Values estimated by a neural network for materials that may not exist.

- RbBiSe2 (space group Fd-3m): ML-r2SCAN+rVV10 ΔEf -0.9 eV atom⁻¹
- orthorhombic PbMg4Se4S (space group Imm2, no. 44), (100) surface: ML-r²SCAN OH adsorption energy using the regularized-restored SCAN (r²SCAN) functional 0.4 eV